1. a-SiO₂/a-HfO₂ (oxide layer: 75% La + 25% Pd): ML-r2SCAN meta-GGA (remark: a learned potential made the glass; this method failed a lab check; the HfO2 is largely crystalline) threshold shift -0.680 V
2. amorphous SiO₂/HfO₂ interface with 10.9×10¹⁴ cations per cm² (50% Nb, 50% Tm) added as an oxide layer: ML-r2SCAN meta-GGA (remark: a learned potential made the glass; this method failed a lab check; the HfO2 is largely crystalline) threshold shift -0.078 V